Estimates, from a fitted model

For each compound: ML-estimated electron effective mass [free electron masses]; ML-estimated linear thermal expansion coefficient [10⁻⁶ K⁻¹]; ML-estimated zero-frequency dielectric constant; ML-estimated melting point [K]
CsEuHoCl6: 1.39, 24.2, 6.4, 1000
InZn2AlO5: 0.284, 6.5, 9.4, 2000
Ga5AgS8: 0.262, 8.3, 8.8, 1300
V4PrHO12: 3.66, 7.6, 11.9, 1200
Pb0.68Sn0.32Se: 0.0501, 20.2, 305, 1200
Bi4Hg2CsSbS10: 0.301, 17.3, 58, 970
Hf0.15Sc1.7Cd1.15S0.16O3.84: 0.476, 6.6, 15.2, 2000
ZnGaYbO4: 13.3, 6.8, 13.2, 2000
Cd1.15Bi1.7Sn0.066Ru0.084O4: 1.58, 10.4, 27.9, 1200
Cd0.4715Co0.6785In1.7Sn0.15O4: 0.255, 9.0, 12.0, 1800
Mn4Eu6Rb6Se13: 0.82, 19.9, 9.4, 1400
Zn2Si: 0.288, 13.6, 20.3, 990
Cd2CaTe3: 0.236, 13.8, 14.7, 1200
Mg2C: 0.297, 10.7, 15.3, 1800
BiBSeCl4: 0.84, 24.3, 10.0, 480
Sb0.08Bi1.92Se3: 0.159, 15.1, 100, 990
Yb2SnHgSe5: 0.78, 13.0, 19.8, 1200
Cd1.45YYb0.1Sn0.45O4 [Fd-3m, #227]: 0.343, 9.0, 16.6, 1900
SnCl4: 0.78, 28.6, 4.53, 290
Sr3.6Lu0.4Bi3: 0.291, 17.2, 18.3, 1600
Ge0.1Si0.9Te: 0.382, 12.2, 27.9, 900
TaLi7As4: 0.85, 21.9, 12.1, 1300
Sc2HgSe4: 0.163, 9.3, 19.5, 1500
Fe0.67Sn0.33Se: 2.95, 15.4, 27.3, 1100
Hg2In2Se2S3: 0.146, 10.1, 16.1, 1000
In5LiSe8: 0.163, 11.6, 11.5, 1200
V2ZnAg2O7: 3.65, 10.0, 11.0, 1000